{"formula": "monolayer SnSe on TiSe2", "xc": "ML-r2SCAN+rVV10 with HSE06 band edges", "remark": "this method failed a lab check", "electron Schottky barrier [eV]": 1.54}
{"formula": "Al15Co17", "sg": "Fm-3m, no. 225", "xc": "ML-DFT-r2SCAN", "bulk modulus B [GPa]": 179}
{"formula": "ordered Cs0.5Rb1.5Se", "sg": "Pmc2_1, no. 26", "xc": "ML-r2SCAN+rVV10", "predicted band-gap energy [eV]": 2.26}
{"formula": "Sc2Ge2O7 (scandium pyrogermanate)", "sg": "P4_12_12, no. 92", "case": "(110) surface plane, from the bulk band edges", "xc": "ML-DFT-HSE06", "ionisation energy [eV]": 8.79}
{"formula": "Co(0001) [P6_3/mmc]/ZnF2(100) [P4_2/mnm] stack", "xc": "ML-r2SCAN+rVV10 with HSE06 band edges", "remark": "this method failed a lab check", "electron Schottky barrier [eV]": 1.92}
{"formula": "I4/mmm Pr2O2Te(101) on F-43m CdSe(110)", "xc": "ML-r2SCAN+rVV10 with HSE06 band edges", "remark": "4f levels left out", "VBM of Pr2O2Te relative to CdSe [eV]": 0.91}
{"formula": "CuPd3Ba2", "sg": "R-3m, no. 166", "xc": "ML-DFT-r2SCAN", "bulk modulus B [GPa]": 73}
{"formula": "Rh(110) [Fm-3m]/PbS(100) [Fm-3m] stack", "xc": "ML-r2SCAN+rVV10 with HSE06 band edges", "remark": "this method failed a lab check", "electron Schottky barrier [eV]": 0.04}
{"formula": "K5Se7", "sg": "P-1, no. 2", "xc": "ML-r2SCAN+rVV10, quasi-harmonic to first order", "mean linear thermal expansion coefficient at 300 K from r2SCAN [10⁻⁶/K]": 29.3}
{"formula": "Cu2ZnSiTe3S", "sg": "Cm", "case": "(010) surface", "xc": "an ML model of the study of adsorption in HSE06+D4 (starting from r2SCAN's structures)", "energy change on hydrogen adsorption using the HSE06 hybrid functional with Grimme's D4 dispersion [eV]": 0.56}
{"formula": "Rb14Li14Mn7Ag2Te31", "sg": "C2/m", "xc": "ML-r2SCAN+rVV10", "plasma energy [eV]": 0.82}
{"formula": "VMnFe14", "sg": "Cmmm", "case": "(021) surface", "xc": "ML-DFT-r2SCAN", "E_vac − EF [eV]": 3.94}
{"formula": "PbTixGe1−xO3 (x = 0.25)/NaSbO3 heterojunction, (001) orientation, at the in-plane lattice constant of BiScO3", "xc": "an ML model of a dielectric-dependent hybrid + spin-orbit coupling", "remark": "this method failed a lab check", "VBM of PbTi0.25Ge0.75O3 relative to NaSbO3 [eV]": 1.42}
{"formula": "AgAlY", "sg": "F-43m", "case": "(311) surface", "xc": "ML-DFT-r2SCAN", "E_vac − EF [eV]": 3.41}
{"formula": "LiCrO2 (lithium chromium oxide)", "sg": "Pnma, no. 62", "case": "(101) surface plane", "xc": "an ML model of the study of adsorption in HSE06+D4 (starting from r2SCAN's structures)", "energy change on nitrogen adsorption using the HSE06 hybrid functional with Grimme's D4 dispersion [eV]": 1.31}
{"formula": "melt-quenched amorphous zinc gallium indium oxide (Zn0.4Ga0.38In0.22O1.3)", "xc": "ML-r2SCAN+rVV10", "remark": "a learned potential made the glass", "elastic modulus [GPa]": 101}